Surrogate-model predictions

Pd₃Sn (111) on top of ScRh₃ (111) | ML-r2SCAN+rVV10 | separation work 3.8 J m-2
P63/mcm Sc5Ge3(10-10) on Pm-3m BaSnO3(110) | ML-r2SCAN+rVV10 (remark: this method failed a lab check: work of separation) | separation work 4.5 J m-2
Imm2 Cu2GeTe3(101) on P-3m1 SrZn2P2(0001) | ML-r2SCAN+rVV10 (remark: this method failed a lab check: work of separation) | separation work 1 J m-2
YIr₂ (110) on top of indium tantalate (110) | ML-r2SCAN+rVV10 (remark: this method failed a lab check: work of separation) | separation work 2.9 J m-2
Pm-3m TmMg(100) on P63/mmc V2AlC(10-10) | ML-r2SCAN+rVV10 | separation work 2.5 J m-2
VNi₃ (001) on top of actinium (100) | ML-r2SCAN+rVV10 | separation work 2.9 J m-2
strontium manganite (100) on top of magnesium selenide (100) | ML-r2SCAN+rVV10 | separation work 1.8 J m-2
trigonal silica (011̄1) on top of barium hydride iodide (001) | ML-r2SCAN+rVV10 | separation work 0.6 J m-2
pentatantalum trisilicide (211) on top of molybdenum (110) | ML-r2SCAN+rVV10 | separation work 4.9 J m-2
Hf(0001) on Ni2B(101) (CuAl2 structure) | ML-r2SCAN+rVV10 (remark: this method has passed no lab check, and failed one on pairs that react) | ideal work of separation (W_sep) 4.9 J m-2
Pm-3m LuMg(110) on I4/mcm Zr2Ni(101) | ML-r2SCAN+rVV10 | separation work 2.7 J m-2
cobalt monosilicide (100) on top of ZrRh₃ (100) | ML-r2SCAN+rVV10 | separation work 4.3 J m-2